{"compound": "cubic Ge7ZrF32", "space_group": "I-43m, cubic", "method": "ML-HSE06", "predicted band gap [eV]": 7.9}
{"compound": "tetragonal Rb2RaI4", "space_group": "I-42d, tetragonal", "method": "ML-HSE06", "predicted band gap [eV]": 4.7}